Surrogate-model predictions

{"formula": "rock-salt lanthanum bismuthide (100)/orthorhombic strontium pyroniobate (010)", "xc": "ML-predicted r²SCAN+rVV10", "remark": "this method failed a lab check: work of separation", "W_sep [J m⁻²]": 0.6}
{"formula": "Imma MgB7(010) on Fddd SrN6(011)", "xc": "ML-predicted r²SCAN+rVV10", "W_sep [J m⁻²]": 1.9}
{"formula": "tetragonal dimolybdenum boride (101)/titanium disilicide (021) (Cmcm)", "xc": "ML-predicted r²SCAN+rVV10", "W_sep [J m⁻²]": 4.4}
{"formula": "hexagonal LaGa2 (0001)/tetragonal tin (100)", "xc": "ML-predicted r²SCAN+rVV10", "W_sep [J m⁻²]": 2.1}
{"formula": "P-3m1 La2O2S(01-11) on I4/mmm Sr2TiO4(001)", "xc": "ML-predicted r²SCAN+rVV10", "W_sep [J m⁻²]": 1}
{"formula": "double perovskite tricalcium tungstate (010)/α-NdB3O6 (10-1)", "xc": "ML-predicted r²SCAN+rVV10", "W_sep [J m⁻²]": 1.1}
{"formula": "Fm-3m Au(110) on F-43m InAs(100)", "xc": "ML-predicted r²SCAN+rVV10", "remark": "this method failed a lab check: work of separation", "W_sep [J m⁻²]": 1.5}
{"formula": "fcc aluminum (111)/NaTl-type LiGa (100)", "xc": "ML-predicted r²SCAN+rVV10", "W_sep [J m⁻²]": 1.4}